Machine-learning estimates, not calculations

ML-predicted HSE06 run on crystalline InGaZnO4, with Ga and Zn ordered in rows, nearest-neighbour configuration of an empty Ga lattice site and the S-on-O substitution finished: charge-conserving binding energy for S_O(+1) + v_Ga(0) → S_O–v_Ga(+1) = 4.96 eV